# Predictions of a model fitted to DFT for known or invented materials (not simulated directly)

When ScMn$_{10}$V$_{12}$Ga$_9$ in #10 is calculated with ML-DFT-r2SCAN, the LSPR quality factor −ε′/ε″ (λ = 633 nm) is 0.00.

We ran ML-DFT-r2SCAN on Mg$_3$La$_{13}$ in #123 and found that its LSPR quality factor −ε′/ε″ (λ = 633 nm) is 0.77.

When Hg3In in Pm-3m is calculated with ML-DFT-r2SCAN, the LSPR quality factor −ε′/ε″ (λ = 633 nm) is 0.89.

When BPd$_2$Rh in #1 is calculated with ML-DFT-r2SCAN, the LSPR quality factor −ε′/ε″ (λ = 633 nm) is 0.33.

When Sr$_2$GaPd$_2$Rh$_2$Au$_3$ in #186 is calculated with ML-DFT-r2SCAN, the LSPR quality factor −ε′/ε″ (λ = 633 nm) is 0.18.

When Y2BFeO in P4/mmm is calculated with ML-DFT-r2SCAN, the LSPR quality factor −ε′/ε″ (λ = 633 nm) is 0.04.

We ran ML-r²SCAN+rVV10 on BaRhSn$_2$ in #186 and found that its LSPR quality factor −ε′/ε″ (λ = 633 nm) is 0.06.

When Mg$_{15}$In in #187 is calculated with ML-DFT-r2SCAN, the LSPR quality factor −ε′/ε″ (λ = 633 nm) is 3.21.

We ran ML-DFT-r2SCAN on YRhAlB in #71 and found that its LSPR quality factor −ε′/ε″ (λ = 633 nm) is 0.14.

When YFeBi$_2$RuO$_6$ in #123 is calculated with ML-r²SCAN+rVV10, the LSPR quality factor −ε′/ε″ (λ = 633 nm) is 0.00.

When Mg8Ag2In in Imm2 is calculated with ML-DFT-r2SCAN, the LSPR quality factor −ε′/ε″ (λ = 633 nm) is 1.23.

We ran ML-DFT-r2SCAN on YNiZn$_4$ in #187 and found that its LSPR quality factor −ε′/ε″ (λ = 633 nm) is 0.14.

When Mg$_2$AuZn$_3$ in #166 is calculated with ML-DFT-r2SCAN, the LSPR quality factor −ε′/ε″ (λ = 633 nm) is 0.73.

When Zr$_4$N$_2$Au in #63 is calculated with ML-DFT-r2SCAN, the LSPR quality factor −ε′/ε″ (λ = 633 nm) is 0.05.

We ran ML-DFT-r2SCAN on Ta$_2$NbRu in #225 and found that its LSPR quality factor −ε′/ε″ (λ = 633 nm) is 0.12.

When Sr$_2$Ca$_3$Mn$_6$Ga$_{18}$ in #217 is calculated with ML-DFT-r2SCAN, the LSPR quality factor −ε′/ε″ (λ = 633 nm) is 0.08.